Neural-network predictions (not simulated directly)

crystal & space group & theory & hole effective mass m$_h$* [m_0] \\
\hline
LiTaN$_2$ & #2 & ML-r2SCAN meta-GGA & 0.8 \\